Calculated results with some random noise added

BN, +2 state of W atom at an interstitial site, hexagonal, unpaired electrons: 2 | approximate HSE06 | migration energy (within the (0 0 1) plane) 1.82 eV
litharge-type SnO, empty O lattice site and the O monovacancy on neighbouring sites | approximate HSE06 | +2/0 level, VBM-referenced 0.03 eV
InGaZnO4 [P2/m], N on O's site next to a vacancy of Ga, an ordered alloy | approximate HSE06 (remark: the host may rearrange around N_O–v_Ga(0); the host may rearrange around v_Ga(0); v_Ga can rearrange into a lower defect) | neutral complex dissociation energy 3.48 eV
α-Al2O3, substitutional C on the Al site paired with substitutional Hf on the Al site at nearest-neighbour distance | approximate HSE06 (remark: C_Al–Hf_Al(-2) has rearranged away from the named sites; the host may rearrange around C_Al(-3)) | reaction energy gain for C_Al(-3) + Hf_Al(+1) → C_Al–Hf_Al(-2) 2.13 eV
periclase (MgO), single O vacancy and the Ti_Mg substitutional defect side by side | approximate HSE06 | stabilization energy of the pair in Ti_Mg(+1) + v_O(+1) → Ti_Mg–v_O(+2) -0.46 eV
AlN [P63mc], C migration by the vacancy mechanism, wurtzite, on N's site, paired with a vacancy of N, charge 0 | approximate r2SCAN | activation energy for migration (within the (0 0 1) plane) 5.14 eV
m-ZrO2, Si substituting for Zr beside La on the Zr site | approximate HSE06 (remark: the host may rearrange around La_Zr–Si_Zr(+1)) | binding energy associated with La_Zr(0) + Si_Zr(+1) → La_Zr–Si_Zr(+1) 0.89 eV
hexagonal GaN, Al substituting for Ga and a single Mn atom replacing Ga on neighbouring sites | approximate HSE06 | charge-conserving binding energy for Al_Ga(0) + Mn_Ga(0) → Al_Ga–Mn_Ga(0) 0.01 eV